| Compound | Symmetry | System | Theory | Remark | Result |
|---|---|---|---|---|---|
| amorphous B55Sc35Na10 oxide | - | - | ML-r2SCAN+rVV10 | a learned potential made the glass | energy of formation from the elements -3.00 eV per atom |
| GaMg2SbN4 | Pmn21 | iron dopant on a magnesium site | ML-r2SCAN with HSE06 band edges | further charges may be stable | (+1/0) level relative to the valence band maximum 2.23 eV |
| Rh2V2Ti2Nd4O15 | R3 | for T = 300 K | ML-r2SCAN | - | isotope-pure lattice thermal conductivity (LTC) 3.17 W/(m K) |
| Cu23O12 | P-3m1 | - | ML-HSE06 | - | enthalpy of formation -0.46 eV per atom |
| Cs7AsTe2 | P63/mmc | interstitial arsenic, in the growth limit that most favours this defect | ML-r2SCAN+rVV10 with HSE06 band edges | further charges may be stable | formation energy with the Fermi level at midgap 0.80 eV |
| InPtLi2 | P63/mmc | - | ML-r2SCAN | - | shear elastic modulus 20.4 GPa |
| melt-quenched amorphous Al0.67Si0.2Sc0.13O1.6 | - | - | an ML model of a learned potential | - | mass density 2.88 g cm⁻³ |
| Pd3Ca | Pmmn | - | ML-r2SCAN | - | bulk elastic modulus 106 GPa |
| Cu6Sn5 (110) with a PdF4 (100) overlayer | - | - | ML-r2SCAN+rVV10 | this method failed a lab check | work of separation 3.80 J/m² |
| amorphous Si84Ca11Sc5 oxide | - | - | ML-r2SCAN | a learned potential made the glass | εs 5.12 |
| 1L-GaS/Cu (110) | - | - | ML-r2SCAN+rVV10 with HSE06 band edges | this method failed a lab check | n-type Schottky barrier height 0.51 eV |
| Ga5AgSc4 | P4/mmm | - | ML-r2SCAN | - | shear elastic modulus 36.0 GPa |
| In0.1875Ga0.8125As/In0.25Ga0.75P, (110) orientation, at the in-plane lattice constant of AlP | - | - | ML-HSE06+SOC | this method failed a lab check | band offset CBM(In0.25Ga0.75P) − CBM(In0.1875Ga0.8125As) 0.31 eV |
| GaAs0.6875P0.3125/Al0.0625Ga0.9375As0.1875P0.8125 on Al0.75Ga0.25P(001) | - | - | ML-HSE06+SOC | this method failed a lab check | band offset CBM(Al0.0625Ga0.9375As0.1875P0.8125) − CBM(GaAs0.6875P0.3125) -0.03 eV |
| NbMo on amorphous Al2O3 | - | - | ML-r2SCAN | a learned potential made the glass; this method failed a lab check | EWF 3.91 eV |
| melt-quenched amorphous Si0.8Mg0.2OxNy (N/(N+O) = 0.06) | - | - | ML-r2SCAN+rVV10 | a learned potential made the glass | elastic modulus 82 GPa |